# Surrogate-model predictions for possibly hypothetical materials (not first-principles results)

Compound  Method  Remark  Hole barrier from the first layer into the second [eV]
Ge0.9375Sn0.0625/Si0.84375Ge0.15625 on Ge(001)  ML-HSE06 with spin–orbit coupling  this method failed a lab check  0.58
GeSn (Sn content 9.375%)/Si0.28125Ge0.65625Sn0.0625 heterojunction grown on GaAs(001)  ML-HSE06 with spin–orbit coupling  this method failed a lab check  0.32
Al0.0625Ga0.9375As0.4375Sb0.5625/AlAsSb (Sb content 31.25%) heterojunction grown on In0.3125Al0.6875P(001)  ML-HSE06 with spin–orbit coupling  this method failed a lab check  0.69
In0.4375Ga0.5625As0.9375Sb0.0625/GaP heterojunction grown on InP(110)  ML-HSE06 with spin–orbit coupling  this method failed a lab check  0.20
In0.1875Ga0.8125Sb/GaAs on AlAs(001)  ML-HSE06 with spin–orbit coupling  this method failed a lab check  1.20
Zn0.9375Cd0.0625S0.1875Se0.8125/In0.4375Ga0.5625As0.125Sb0.875 heterojunction grown on InP(110)  ML-HSE06 with spin–orbit coupling  this method failed a lab check  -1.81
GaN/In0.125Al0.75Ga0.125N heterojunction grown on GaN(0001)  ML-HSE06 with spin–orbit coupling  this method failed a lab check  0.36
InAs/In0.375Al0.1875Ga0.4375Sb on In0.1875Ga0.8125As(001)  ML-HSE06 with spin–orbit coupling  this method failed a lab check  -0.82
SiGe (Ge content 28.125%)/AlGaP (Al content 93.75%) heterojunction grown on GaAs(001)  ML-HSE06 with spin–orbit coupling  this method failed a lab check  0.90
GaAsSb (Sb content 75%)/In0.1875Al0.75Ga0.0625As heterojunction grown on InP(110)  ML-HSE06 with spin–orbit coupling  this method failed a lab check  1.01
In0.625Al0.375As/AlAs0.625Sb0.375 on GaSb(001)  ML-HSE06 with spin–orbit coupling  this method failed a lab check  -0.10
InAlN (In content 18.75%)/In0.125Al0.375Ga0.5N heterojunction grown on Al0.1875Ga0.8125N(10−10)  ML-HSE06 with spin–orbit coupling  this method failed a lab check  -0.25
AlGaP (Al content 68.75%)/In0.125Al0.6875Ga0.1875P heterojunction grown on Zn0.8125Cd0.1875S(110)  ML-HSE06 with spin–orbit coupling  this method failed a lab check  -0.05
SiSn (Sn content 3.125%)/SiGe (Ge content 28.125%) heterojunction grown on Si0.25Ge0.75(001)  ML-HSE06 with spin–orbit coupling  this method failed a lab check  -0.10
In0.875Ga0.125As0.4375P0.5625/In0.125Al0.875As0.625Sb0.375 on InP(001)  ML-HSE06 with spin–orbit coupling  this method failed a lab check  -0.19
AlGaN (Al content 43.75%)/MgZnO (Mg content 6.25%) heterojunction grown on AlN(0001)  ML-HSE06 with spin–orbit coupling  this method failed a lab check  -0.46
In0.9375Ga0.0625As/GaAs0.8125P0.1875 on GaAs(001)  ML-HSE06 with spin–orbit coupling  this method failed a lab check  0.38
In0.1875Al0.8125As0.4375P0.5625/ZnS0.125Se0.5Te0.375 heterojunction grown on GaAs(001)  ML-HSE06 with spin–orbit coupling  this method failed a lab check  -0.30
In0.25Ga0.75As0.625Sb0.375/In0.4375Al0.375Ga0.1875As heterojunction grown on In0.2325Ga0.7675As(001)  ML-HSE06 with spin–orbit coupling  this method failed a lab check  0.68
GaSb/In0.1875Al0.125Ga0.6875Sb heterojunction grown on GaSb(110)  ML-HSE06 with spin–orbit coupling  this method failed a lab check  -0.03
InGaAs (In content 68.75%)/InAsSb (Sb content 6.25%) heterojunction grown on InAs(001)  ML-HSE06 with spin–orbit coupling  this method failed a lab check  0.02
GaAsSb (Sb content 87.5%)/InAsP (P content 18.75%) heterojunction grown on In0.5Ga0.5As(001)  ML-HSE06 with spin–orbit coupling  this method failed a lab check  0.69
CdSe/CdS0.1875Se0.3125Te0.5 on ZnTe(001)  ML-HSE06 with spin–orbit coupling  this method failed a lab check  -0.52
In0.0625Ga0.9375As0.875P0.125/InAlAs (In content 43.75%) heterojunction grown on In0.175Ga0.825As(001)  ML-HSE06 with spin–orbit coupling  this method failed a lab check  0.23
AlGaN (Al content 18.75%)/InGaN (In content 12.5%) heterojunction grown on In0.125Al0.75Ga0.125N(0001)  ML-HSE06 with spin–orbit coupling  this method failed a lab check  -0.34
Ge/AlAsP (P content 56.25%) heterojunction grown on Si(110)  ML-HSE06 with spin–orbit coupling  this method failed a lab check  1.62
AlGaAs (Al content 50%)/AlAsSb (Sb content 6.25%) heterojunction grown on GaAs(110)  ML-HSE06 with spin–orbit coupling  this method failed a lab check  0.11
In0.4375Al0.5625As/In0.5Al0.5P on In0.625Al0.375P(001)  ML-HSE06 with spin–orbit coupling  this method failed a lab check  0.51
Ge/In0.625Al0.375As0.875P0.125 heterojunction grown on Cd0.625Mg0.375S(110)  ML-HSE06 with spin–orbit coupling  this method failed a lab check  0.80
GaAsSb (Sb content 31.25%)/AlGaSb (Al content 56.25%) heterojunction grown on In0.4375Al0.5625As(001)  ML-HSE06 with spin–orbit coupling  this method failed a lab check  -0.32
Al0.625Ga0.375As0.875Sb0.125/InAs heterojunction grown on GaAs(001)  ML-HSE06 with spin–orbit coupling  this method failed a lab check  -0.42
InGaAs (In content 75%)/ZnTe heterojunction grown on AlP(001)  ML-HSE06 with spin–orbit coupling  this method failed a lab check  -0.08